Output of a DFT surrogate for real and hypothetical materials.

- ZrO2 bilayer: ML-r²SCAN+rVV10 (remark: this method failed a lab check) interfacial work of separation 0.40 J/m²
- TiMgCo2 (space group P4/mmm): ML-r2SCAN meta-GGA compression modulus 107 GPa